Values estimated by a neural network (not simulated directly)

## sodium uranium chromium sulfide (Na₆U₃Cr₅S₁₅) in #12, (010) face
ML-r2SCAN results
surface formation energy: 0.66 J/m^2

## Mg2Cd2SeS3 in R3m, (11-20) surface
ML-r2SCAN+rVV10 results
surface formation energy: 0.59 J/m^2

## lithium aluminum rhodium oxide (Li₄AlRh₃O₈) in #166, (112̄6) face
ML-r2SCAN results
surface formation energy: 1.50 J/m^2

## barium lead oxide (Ba₃Pb₂O₃) in #139, (100) face
ML-r2SCAN+rVV10 results
surface formation energy: 0.55 J/m^2

## ZnLi in Pm-3m, (110) surface
ML-r2SCAN results
surface formation energy: 0.87 J/m^2

## strontium tin antimonide (Sr₃Sn₄Sb₄) in #71, (105) face
ML-r2SCAN results
surface formation energy: 0.32 J/m^2

## Au2InAlNi4 in I-4, (110) surface
ML-r2SCAN results
surface formation energy: 1.32 J/m^2

## indium antimonide (In₂Sb) in #140, (332) face
ML-r2SCAN results
surface formation energy: 0.32 J/m^2

## UCu₄Al₈ intermetallic in #115, (001) face
ML-r2SCAN results
surface formation energy: 1.51 J/m^2

## yttrium phosphide (Y₃P₂) in #194, (101̄0) face
ML-r2SCAN+D4 results
surface formation energy: 1.09 J/m^2

## lead lanthanum oxide (Pb₆La₂O) in #12, (001) face
ML-r2SCAN results
surface formation energy: 0.33 J/m^2

## Ba₃La₁₆Zn₄Pd₆ intermetallic in #186, (101̄0) face
ML-r2SCAN results
surface formation energy: 0.72 J/m^2